Estimated by a model fitted to DFT

crystal & system & method & binding energy E$_b$ (E$_F$ = E$_v$ + E$_g$/2, > 0 is attractive) [eV] \\
\hline
ferroelectric orthorhombic HfO$_2$ & iron-magnesium pair (FeHf–MgHf) & ML-predicted HSE06 & -0.2 \\